compound, space group, method, me* [m_0]
Ga2GeO5, Pnnm, ML-DFT-r2SCAN, 0.32